Surrogate-model predictions for known or invented materials (not first-principles results).

Se on the P site (SeP) in CdNa<sub>4</sub>P<sub>2</sub> in #11 (at the chemical potential limit most favorable to the defect) was studied in ML-r²SCAN with HSE06 band edges (remark: further charges may be stable), where its defect formation energy with E<sub>F</sub> halfway between the VBM and CBM equals 0.49 eV.
Within an ML model of the study of a defect (r²SCAN, against HSE06's band edges), C on the N site (CN) in SnZn<sub>2</sub>GeN<sub>4</sub> in #31 (remark: further charges may be stable) is found to have a formation energy of the defect with the Fermi level at mid-gap, under growth conditions that favour it of 3.03 eV.
An O vacancy defect (VO) in Zn<sub>5</sub>I<sub>2</sub>O<sub>12</sub> in #146 (at the chemical potential limit most favorable to the defect) was studied in ML-r²SCAN with HSE06 band edges (remark: further charges may be stable), where its defect formation energy with E<sub>F</sub> halfway between the VBM and CBM equals 0.96 eV.
Within ML-r²SCAN with HSE06 band edges, Ga on the Zr site (GaZr) in ZrHfSr<sub>2</sub>Se<sub>2</sub>S<sub>4</sub> in #11 (at the chemical potential limit most favorable to the defect) (remark: further charges may be stable) is found to have a defect formation energy with E<sub>F</sub> halfway between the VBM and CBM of 1.19 eV.
Within ML-r²SCAN+rVV10 with HSE06 band edges, interstitial S (S<sub>i</sub>) in ordered SnSe<sub>0.25</sub>S<sub>0.75</sub> in #2 (at the chemical potential limit most favorable to the defect) (remark: further charges may be stable) is found to have a defect formation energy with E<sub>F</sub> halfway between the VBM and CBM of 1.70 eV.
Within ML-r²SCAN with HSE06 band edges, Sr vacancy in SrAsO2(TeO3)F in Pbca (in the growth that favours it most) (remark: further charges may be stable) is found to have a defect formation energy with E<sub>F</sub> halfway between the VBM and CBM of 1.84 eV.
Within an ML model of the study of a defect (r²SCAN, against HSE06's band edges), Cu at an interstitial site (Cu<sub>i</sub>) in ordered Ge<sub>0.5</sub>Si<sub>0.5</sub>O<sub>2</sub> in #152 (remark: further charges may be stable) is found to have a formation energy of the defect with the Fermi level at mid-gap, under growth conditions that favour it of 1.40 eV.
Mn at an interstitial site (Mn<sub>i</sub>) in Bi<sub>2</sub>O<sub>3</sub> in #12 was studied in an ML model of the study of a defect (r²SCAN+rVV10, against HSE06's band edges) (remark: further charges may be stable), where its formation energy of the defect with the Fermi level at mid-gap, under growth conditions that favour it equals 0.72 eV.
Within an ML model of the study of a defect (r²SCAN, against HSE06's band edges, with one trapped carrier's self-interaction removed), Si on the Al site (SiAl) in AlZnPS in #160 (remark: further charges may be stable) is found to have a formation energy of the defect with the Fermi level at mid-gap, under growth conditions that favour it of 0.16 eV.
N on the Ge site (NGe) in Ba<sub>2</sub>Ge in #62 (at the chemical potential limit most favorable to the defect) was studied in ML-r²SCAN with HSE06 band edges (remark: further charges may be stable), where its defect formation energy with E<sub>F</sub> halfway between the VBM and CBM equals 0.87 eV.
Si on the Al site (SiAl) in ordered In<sub>0.25</sub>Al<sub>0.75</sub>As in #215 was studied in an ML model of the study of a defect (r²SCAN, against HSE06's band edges) (remark: further charges may be stable), where its formation energy of the defect with the Fermi level at mid-gap, under growth conditions that favour it equals 0.42 eV.
Ni on Ga's site in Ga2O3 in C2/m was studied in an ML model of the study of a defect (r²SCAN, against HSE06's band edges) (remark: further charges may be stable), where its formation energy of the defect with the Fermi level at mid-gap, under growth conditions that favour it equals 0.99 eV.